Estimates for ideal, clean interfaces

With ML-estimated r²SCAN+rVV10, we obtain for hexagonal Ti5Si3(10-10) covered by cubic ZrB12(110) an ideal work of separation of 5.26 J/m^2.
With ML-estimated r²SCAN+rVV10, we obtain for P63mc BeO(11-20) on R-3m BaGeF6(11-20) an ideal work of separation of 0.38 J/m^2.
With ML-estimated r²SCAN+rVV10, we obtain for trigonal Ge2As2Te5(0001) covered by orthorhombic Ru5Si3(110) (remark: this method failed a lab check: work of separation) an ideal work of separation of 2.07 J/m^2.
Calculations on benitoite-type BaTiSi3O9(0001) covered by cubic LuPd(100) with ML-estimated r²SCAN+rVV10 (remark: this method failed a lab check: work of separation) yield an ideal work of separation of 2.13 J/m^2.
With ML-estimated r²SCAN+rVV10, we obtain for MAX-phase V2GaC(0001) covered by tetragonal HfH2(101) an ideal work of separation of 3.54 J/m^2.
Calculations on cubic YZn(111) covered by cubic HoTl(111) with ML-estimated r²SCAN+rVV10 yield an ideal work of separation of 2.62 J/m^2.
With ML-estimated r²SCAN+rVV10, we obtain for cubic TiN(100) covered by body-centered tetragonal In(101) an ideal work of separation of 1.04 J/m^2.
With ML-estimated r²SCAN+rVV10, we obtain for cubic ScB12(111) covered by fcc Th(111) an ideal work of separation of 4.59 J/m^2.
Calculations on orthorhombic CaZrO3(010) covered by orthorhombic Nb2C(011) with ML-estimated r²SCAN+rVV10 (remark: this method failed a lab check: work of separation) yield an ideal work of separation of 2.22 J/m^2.
Calculations on tetragonal SrNb4O6(001) covered by cubic SrTl(111) with ML-estimated r²SCAN+rVV10 yield an ideal work of separation of 1.61 J/m^2.
With ML-estimated r²SCAN+rVV10, we obtain for P4mm PbTiO3(100) on P-4m2 AlGaAs2(100) [zincblende (110)] an ideal work of separation of 0.99 J/m^2.
Calculations on orthorhombic V2B3(010) covered by fcc Th(111) with ML-estimated r²SCAN+rVV10 yield an ideal work of separation of 3.66 J/m^2.
With ML-estimated r²SCAN+rVV10, we obtain for tetragonal Ga2AsP(100) [zincblende (110)] covered by cubic KZnF3(100) an ideal work of separation of 0.82 J/m^2.
With ML-estimated r²SCAN+rVV10, we obtain for trigonal La2O2S(01-11) covered by antifluorite Rh2P(100) (remark: this method failed a lab check: work of separation) an ideal work of separation of 1.79 J/m^2.
Calculations on orthorhombic ZrGe2(010) covered by bcc Na(100) with ML-estimated r²SCAN+rVV10 yield an ideal work of separation of 1.36 J/m^2.
Calculations on B27-TiB(101) covered by tetragonal CoPt(101) with ML-estimated r²SCAN+rVV10 yield an ideal work of separation of 4.62 J/m^2.
Calculations on tetragonal CuAu(001) covered by hexagonal Zr(0001) with ML-estimated r²SCAN+rVV10 yield an ideal work of separation of 3.97 J/m^2.
With ML-estimated r²SCAN+rVV10, we obtain for zircon-type NbBO4(100) covered by cubic FeCo(110) (remark: this method failed a lab check: work of separation) an ideal work of separation of 1.56 J/m^2.
With ML-estimated r²SCAN+rVV10, we obtain for cubic Rb2TeCl6(100) covered by cubic LaPd3(111) (remark: this method failed a lab check: work of separation) an ideal work of separation of 0.45 J/m^2.
With ML-estimated r²SCAN+rVV10, we obtain for monoclinic HfZrO4(001) [ferroelectric hafnia (100)] covered by cubic HfB12(100) (remark: this method failed a lab check: work of separation) an ideal work of separation of 2.5 J/m^2.
Calculations on the interface between RuAl(110) and CaTiO3(001) with ML-estimated r²SCAN+rVV10 (remark: this method failed a lab check: a work of adhesion's change between two substrates) yield an ideal work of separation of 1.48 J/m^2.
With ML-estimated r²SCAN+rVV10, we obtain for tetragonal Ba2PbO4(001) covered by fcc Co(100) (remark: this method failed a lab check: work of separation) an ideal work of separation of 1.78 J/m^2.
Calculations on orthorhombic Nb3B4(001) covered by cubic Pd3Sn(110) with ML-estimated r²SCAN+rVV10 yield an ideal work of separation of 4.12 J/m^2.
With ML-estimated r²SCAN+rVV10, we obtain for tetragonal Ta3B2(100) covered by B2 PrMg(110) an ideal work of separation of 3.02 J/m^2.
With ML-estimated r²SCAN+rVV10, we obtain for trigonal CaMg2As2(10-11) covered by hexagonal Ru(10-10) (remark: this method failed a lab check: work of separation) an ideal work of separation of 2.05 J/m^2.
With ML-estimated r²SCAN+rVV10, we obtain for rhombohedral La4Ti3O12(0001) covered by hexagonal BaNiO3(10-10) an ideal work of separation of 1.01 J/m^2.
With ML-estimated r²SCAN+rVV10, we obtain for orthorhombic AlTaO4(010) covered by hexagonal TaS2(0001) (remark: this method failed a lab check: work of separation) an ideal work of separation of 0.29 J/m^2.
Calculations on Fm-3m Ag(100) on Pnnm CaBr2(010) with ML-estimated r²SCAN+rVV10 (remark: this method failed a lab check: work of separation) yield an ideal work of separation of 0.4 J/m^2.
Calculations on tetragonal ZnGeAs2(110) covered by CsCl-type ThTe(110) with ML-estimated r²SCAN+rVV10 (remark: this method failed a lab check: work of separation) yield an ideal work of separation of 1.71 J/m^2.
Calculations on hexagonal Hf3Al3C5(0001) covered by hexagonal Cr2AlC(0001) with ML-estimated r²SCAN+rVV10 yield an ideal work of separation of 3.76 J/m^2.
Calculations on P4/mmm FeNi(001) on P63/mmc AuSn(10-10) with ML-estimated r²SCAN+rVV10 yield an ideal work of separation of 2.59 J/m^2.
Calculations on rhombohedral GeTe(11-20) covered by tetragonal CuAl2(110) with ML-estimated r²SCAN+rVV10 (remark: this method failed a lab check: work of separation) yield an ideal work of separation of 1.07 J/m^2.